Within ML-r²SCAN, NbTeSeI2 in P1, No. 1 is found to have an effective mass of electrons of 1.22 m_e.
KAl3SnP4 in R3m, No. 160 was studied in ML-r2SCAN+rVV10, where its effective mass of electrons equals 0.44 m_e.